Compound & Space group & Method & Compression modulus [GPa] \\
\hline
Cs2AgSeCl & I-4m2 & ML-DFT (r2SCAN) & 18.9 \\
LiCr$_8$CuS$_{16}$ & P$\bar{6}$m2 & ML-DFT (r2SCAN) & 40.3 \\
Ca$_2$In$_2$O$_5$ & Ima2 & ML-r²SCAN+rVV10 & 123 \\
CsTlZnB$_2$O$_5$ & P1 & ML-DFT (r2SCAN) & 25.7 \\